Estimates for ideal, clean interfaces

## tetragonal CuMnAs(001) on top of face-centered cubic Al(111)
estimated r2SCAN+rVV10 results
W_sep: 3 J/m^2

## cubic Sc₃InN(110) on top of tetragonal HfSiS(001)
estimated r2SCAN+rVV10 results
W_sep: 1.4 J/m^2

## hexagonal NbB₂(0001) on top of cubic CdTe(111)B
estimated r2SCAN+rVV10 results
remark: this method failed a lab check: work of separation
W_sep: 2.7 J/m^2

## hexagonal AlB₂(0001) on top of W5Si3-type V₅Si₃(101)
estimated r2SCAN+rVV10 results
W_sep: 3.9 J/m^2

## orthorhombic ScGe(111) on top of hexagonal Ti₂GaC(0001)
estimated r2SCAN+rVV10 results
W_sep: 3.4 J/m^2

## face-centered cubic Pb(111) on top of tetragonal Hf₂Si(101)
estimated r2SCAN+rVV10 results
W_sep: 2.1 J/m^2

## B2 NdCd(100) on top of rhombohedral Ti₈C₅(01-12)
estimated r2SCAN+rVV10 results
W_sep: 2.2 J/m^2

## antifluorite K₂Te(110) on top of cubic CsF(110)
estimated r2SCAN+rVV10 results
W_sep: 0.5 J/m^2

## bcc Cs(110) on top of orthorhombic perovskite YScO₃(100)
estimated r2SCAN+rVV10 results
remark: this method failed a lab check: work of separation
W_sep: 0.5 J/m^2

## I4/mcm Mo5Si3(100) on Fm-3m Th(100)
estimated r2SCAN+rVV10 results
W_sep: 3.4 J/m^2

## Cu(111) bonded to WSi-ended W₅Si₃(110)
estimated r2SCAN+rVV10 results
remark: this method has passed no lab check, and failed one on pairs that react
W_sep: 3.8 J/m^2

## cubic CoGa(110) on top of hexagonal CdS(11-20)
estimated r2SCAN+rVV10 results
remark: this method failed a lab check: work of separation
W_sep: 0.9 J/m^2

## Cu(001) bonded to TiO2-ended SrTiO₃(001)
estimated r2SCAN+rVV10 results
remark: this method failed a lab check: a work of adhesion's change between two substrates
W_sep: 1.2 J/m^2

## Cu(111) bonded to MoB₂(01−12)
estimated r2SCAN+rVV10 results
remark: this method has passed no lab check, and failed one on pairs that react
W_sep: 3.2 J/m^2

## Ni(001) on TiO2(001) (brookite structure)
estimated r2SCAN+rVV10 results
remark: this method failed a lab check: a work of adhesion's change between two substrates
W_sep: 1.8 J/m^2

## α-Ti₃AlC₂(0001) on top of cubic SnF₃(111)
estimated r2SCAN+rVV10 results
remark: this method failed a lab check: work of separation
W_sep: 3.5 J/m^2

## tetragonal NbAs(001) on top of cubic Rb₂PtCl₆(111)
estimated r2SCAN+rVV10 results
remark: this method failed a lab check: work of separation
W_sep: 1.6 J/m^2

## MgCu2-type ScNi₂(111) on top of rhombohedral MgPSe₃(0001)
estimated r2SCAN+rVV10 results
remark: this method failed a lab check: work of separation
W_sep: 2.5 J/m^2

## orthorhombic BaZnF₄(010) on top of orthorhombic LaInO₃(100)
estimated r2SCAN+rVV10 results
W_sep: 1 J/m^2

## R-3m PdCoO2(0001) on P63mc CuI(0001)B
estimated r2SCAN+rVV10 results
remark: this method failed a lab check: work of separation
W_sep: 2 J/m^2

## hexagonal AlB₂(0001) on top of hexagonal Cd(0001)
estimated r2SCAN+rVV10 results
W_sep: 1.1 J/m^2

## I4/mcm CuAl2(101) on Im-3m Mo(111)
estimated r2SCAN+rVV10 results
W_sep: 4.1 J/m^2

## orthorhombic Ba₃P₄(010) on top of rhombohedral RbLaO₂(0001)
estimated r2SCAN+rVV10 results
W_sep: 0.3 J/m^2

## Y(0001) bonded to WO₃(010)
estimated r2SCAN+rVV10 results
remark: this method failed a lab check: a work of adhesion's change between two substrates
W_sep: 3.8 J/m^2